Compound; Symmetry; Case; Method; Result
Y; P6₃/mmc; silicon dissolved at low concentration; ML-r²SCAN; heat of solution from its element -1.07 eV
Ba₂LaTaSi₂O₁₀; I4mm; -; ML-r²SCAN; hole mass 2.97 m_e